Surrogate-model predictions

[estimated HSE06 hybrid DFT] wurtzite beryllia, arsenic diffusing interstitially, q=+1: migration barrier = 1.27 eV
[ML-predicted HSE06 hybrid DFT] β-trisilicon tetranitride, Si_{N}-Y_{Si} pair: complex binding energy (neutral pair from neutral constituents, energy cost of separating the pair) = 3.59 eV
[ML-predicted HSE06 hybrid DFT] zinc-blende ZnSe (F-43m), B on Zn's site next to interstitial Ni: complex binding energy (Fermi energy at the valence band edge, energy cost of separating the pair) = -0.5 eV
[ML-predicted HSE06 hybrid DFT] rhombohedral perovskite lanthanum aluminum oxide, Ti_{Al}-V_{Al} pair: complex binding energy (neutral pair from neutral constituents, energy cost of separating the pair) = 3.31 eV
[estimated r2SCAN meta-GGA] rhombohedral yttrium oxide fluoride, silicon diffusing interstitially, q=+4: migration barrier = 2.24 eV
[ML-HSE06 hybrid DFT] monoclinic ZrO2 (P21/c), Ta on Zr's site next to interstitial Cu (remark: shallow levels aren't counted): charge-state transition level (2+/3+) referenced to the VBM = 2.11 eV
[estimated HSE06 hybrid DFT] HfZrO4 (Pc), Cd on Zr's site next to W on Hf's site, an ordered alloy: complex binding energy (Cd_{Zr}²⁻ + W_{Hf}⁴⁻ -> (Cd_{Zr}–W_{Hf})⁶⁻, energy cost of separating the pair) = -0.74 eV
[ML-estimated HSE06 hybrid DFT] monoclinic hafnium dioxide, Nb_{Hf}-Cuᵢ pair (remark: shallow levels aren't counted): charge-state transition level (+/2+) referenced to the VBM = 3.43 eV
[ML-predicted HSE06 hybrid DFT] α-aluminium oxide (R3̄c, rhombohedral), C_{O}-V_{Al} pair: complex binding energy (C_{O}⁰ + V_{Al}³⁻ -> (C_{O}–V_{Al})³⁻, energy cost of separating the pair) = 0.4 eV
[ML-HSE06 hybrid DFT] elemental silicon, Ru_{Si}-Niᵢ pair: complex binding energy (Fermi energy at the valence band edge, energy cost of separating the pair) = 0.04 eV
[estimated r2SCAN meta-GGA] 3C-carborundum, chlorine–vacancy pair moving on the carbon sublattice, q=-1: migration barrier = 4.03 eV
[surrogate HSE06 hybrid DFT] beta-gallia, Fe_{Ga}-Y_{Ga} pair: complex binding energy (neutral pair from neutral constituents, energy cost of separating the pair) = 0.06 eV
[ML-predicted HSE06 hybrid DFT] germanium, Bi_{Ge}-V_{Ge} pair (remark: shallow levels aren't counted): charge-state transition level (3−/2−) referenced to the VBM = 0.6 eV
[surrogate HSE06 hybrid DFT] wurtzite AlN (P63mc), Mn on Al's site next to interstitial O: complex binding energy (Fermi energy at mid-gap, energy cost of separating the pair) = 0.54 eV
[estimated HSE06 hybrid DFT] cubic diamond (carbon), Be_{C}-Clᵢ pair: complex binding energy (Be_{C}⁻ + Clᵢ⁺ -> (Be_{C}–Clᵢ)⁰, energy cost of separating the pair) = 4.21 eV
[ML-predicted r2SCAN meta-GGA] zircon-type ZrSiO₄, sulfur–vacancy pair moving on the oxygen sublattice, q=+2: migration barrier = 2.34 eV